Estimated by a model fitted to DFT

{"formula": "Pa-3 PdSb2(100) on P63mc CdS(10-10)", "xc": "surrogate r²SCAN+rVV10", "remark": "this method failed a lab check: work of separation", "ideal work of separation [J/m²]": 0.63}
{"formula": "Pm3̄m rubidium calcium fluoride (100) covered by Pnma GaO₂H(100)", "xc": "surrogate r²SCAN+rVV10", "ideal work of separation [J/m²]": 0.65}
{"formula": "Fm-3m Rb2S(111) on I4/mmm Sr2TiO4(001)", "xc": "surrogate r²SCAN+rVV10", "ideal work of separation [J/m²]": 0.27}
{"formula": "P6₃/mmc trititanium aluminide (202̄1) covered by Cmcm nickel monoboride (010)", "xc": "surrogate r²SCAN+rVV10", "ideal work of separation [J/m²]": 3.89}
{"formula": "F4̄3m aluminum antimonide (111)B covered by R3̄m Bi₃Se₄(0001)", "xc": "surrogate r²SCAN+rVV10", "remark": "this method failed a lab check: work of separation", "ideal work of separation [J/m²]": 0.3}
{"formula": "P3̄m1 CaMg₂Sb₂(0001) covered by P4/mmm MnPd(001)", "xc": "surrogate r²SCAN+rVV10", "remark": "this method failed a lab check: work of separation", "ideal work of separation [J/m²]": 1.71}
{"formula": "C2/m CuNbO₃(110) covered by Pm3̄m Ti₃AlC(100)", "xc": "surrogate r²SCAN+rVV10", "remark": "this method failed a lab check: work of separation", "ideal work of separation [J/m²]": 2.63}
{"formula": "Pm-3m YMg(110) on Im-3m Ta(100)", "xc": "surrogate r²SCAN+rVV10", "ideal work of separation [J/m²]": 2.7}
{"formula": "I-42d ZnCN2(110) on P21/c Sr2B2O5(100)", "xc": "surrogate r²SCAN+rVV10", "ideal work of separation [J/m²]": 1.05}
{"formula": "Fm3̄m titanium nitride (100) covered by I4₁/amd yttrium disilicide (001)", "xc": "surrogate r²SCAN+rVV10", "ideal work of separation [J/m²]": 1.28}
{"formula": "Cmcm CaPtO₃(110) covered by R3m germanium telluride (112̄0)", "xc": "surrogate r²SCAN+rVV10", "ideal work of separation [J/m²]": 1.72}
{"formula": "Pm3̄m potassium zinc fluoride (110) covered by Im3̄m iron(110)", "xc": "surrogate r²SCAN+rVV10", "remark": "this method failed a lab check: work of separation", "ideal work of separation [J/m²]": 1.07}
{"formula": "Im3̄m tungsten(110) covered by Cmcm SrSn(001)", "xc": "surrogate r²SCAN+rVV10", "ideal work of separation [J/m²]": 2.07}
{"formula": "Cmcm Nb₂B₃(010) covered by R3̄c nickel carbide (101̄4)", "xc": "surrogate r²SCAN+rVV10", "ideal work of separation [J/m²]": 5.35}
{"formula": "Pm-3m MgPd(100) on P63/mmc Ho(0001)", "xc": "surrogate r²SCAN+rVV10", "ideal work of separation [J/m²]": 3.54}
{"formula": "Fm3̄m calcium(100) covered by Pm3̄m Cu₃Au(100)", "xc": "surrogate r²SCAN+rVV10", "ideal work of separation [J/m²]": 2.2}
{"formula": "Pm3̄m LaZn(100) covered by Pm3̄m LaPd₃(100)", "xc": "surrogate r²SCAN+rVV10", "ideal work of separation [J/m²]": 3.45}
{"formula": "Pbcm CaNb₂O₄(010) covered by P6/mmm ThIr₅(0001)", "xc": "surrogate r²SCAN+rVV10", "remark": "this method failed a lab check: work of separation", "ideal work of separation [J/m²]": 1.85}
{"formula": "Pm3̄m Ti₃InN(100) covered by Pm3̄m NdCd(110)", "xc": "surrogate r²SCAN+rVV10", "ideal work of separation [J/m²]": 2.27}
{"formula": "interface between zirconium(0001) and niobium monoboride (111)", "xc": "surrogate r²SCAN+rVV10", "remark": "this method has passed no lab check, and failed one on pairs that react", "ideal work of separation [J/m²]": 4.53}
{"formula": "interface between copper(001) and zinc tungstate (010)", "xc": "surrogate r²SCAN+rVV10", "remark": "this method failed a lab check: a work of adhesion's change between two substrates", "ideal work of separation [J/m²]": 0.92}
{"formula": "interface between calcium(001) and YLF(112)", "xc": "surrogate r²SCAN+rVV10", "remark": "this method failed a lab check: a work of adhesion's change between two substrates", "ideal work of separation [J/m²]": 0.64}
{"formula": "R3̄c praseodymium aluminate (011̄2) covered by Pmmn ruthenium diboride (110)", "xc": "surrogate r²SCAN+rVV10", "remark": "this method failed a lab check: work of separation", "ideal work of separation [J/m²]": 1.47}
{"formula": "P4/nmm bismuth oxychloride (001) covered by F4̄3m gallium arsenide (100)", "xc": "surrogate r²SCAN+rVV10", "ideal work of separation [J/m²]": 0.45}
{"formula": "I4̄2d silver aluminum telluride (110) covered by P2₁3 cobalt monosilicide (110)", "xc": "surrogate r²SCAN+rVV10", "remark": "this method failed a lab check: work of separation", "ideal work of separation [J/m²]": 1.13}
{"formula": "P6₃/mmc manganese telluride (101̄2) covered by P6₃/mmc magnesium(0001)", "xc": "surrogate r²SCAN+rVV10", "remark": "this method failed a lab check: work of separation", "ideal work of separation [J/m²]": 0.83}
{"formula": "R3̄m SrZrN₂(101̄4) covered by R3̄m gallium germanium telluride (0001)", "xc": "surrogate r²SCAN+rVV10", "ideal work of separation [J/m²]": 0.52}
{"formula": "interface between CuZn(110) and lithium aluminate (100)", "xc": "surrogate r²SCAN+rVV10", "remark": "this method failed a lab check: a work of adhesion's change between two substrates", "ideal work of separation [J/m²]": 0.52}
{"formula": "Immm Rb₂PtS₂(011) covered by Pbam Ru₅Si₃(110)", "xc": "surrogate r²SCAN+rVV10", "remark": "this method failed a lab check: work of separation", "ideal work of separation [J/m²]": 0.88}
{"formula": "Imma zinc orthostannate (001) [spinel (100)] covered by P3₁21 barium zincate (011̄2)", "xc": "surrogate r²SCAN+rVV10", "ideal work of separation [J/m²]": 1.89}
{"formula": "Fm3̄m diiridium phosphide (110) covered by P6̄m2 zirconium monotelluride (101̄0)", "xc": "surrogate r²SCAN+rVV10", "ideal work of separation [J/m²]": 1.39}
{"formula": "Pm3̄m Ti₃InN(100) covered by I4/m Ti₄O₅(100)", "xc": "surrogate r²SCAN+rVV10", "ideal work of separation [J/m²]": 2.99}